Estimated by a model fitted to DFT

Q: What does ML-predicted r2SCAN+rVV10 give for Fd-3m Si(111) with an I4_1/amd YSi2(001) overlayer (remark: this method failed a lab check: work of separation)?
A: The work per unit area to separate the interface into two free surfaces is 1.97 J m⁻².

Task: estimate the ML-predicted r2SCAN+rVV10 result for Pmn21 TaIrTe4(001) on Pm-3n Nb3Te(111).
Answer: work per unit area to separate the interface into two free surfaces 1.67 J m⁻²